- LaBe2B2O6F [Pmn21, orthorhombic], (0 1 0)-oriented surface, from the bulk band edges: ML-HSE06 ionization potential 8.13 eV
- Rb2ZnTe2 [Ibam, orthorhombic], (1 3 0)-oriented surface, from the bulk band edges: ML-r2SCAN+rVV10 ionization potential 3.69 eV
- TaPtAl [F-43m, cubic], (1 1 0)-oriented surface, from the bulk band edges: ML-HSE06 ionization potential 4.94 eV
- NaMg3Zr2N5 [Pca21], (012) surface, from the bulk band edges: ML-r2SCAN ionization potential 3.52 eV
- TlBO3 [Pnma, orthorhombic], (1 0 0)-oriented surface, from the bulk band edges: ML-HSE06 ionization potential 8.15 eV
- Cs2InAlF6 [Fm-3m, cubic], (1 1 0)-oriented surface, from the bulk band edges: ML-r2SCAN+rVV10 ionization potential 6.10 eV
- Sr3CdSe4 [Pmn21], (010) surface, from the bulk band edges: ML-HSE06 ionization potential 5.09 eV
- BaSc2Te4 [P21, monoclinic], (1 0 -1)-oriented surface, from the bulk band edges: ML-HSE06 ionization potential 4.75 eV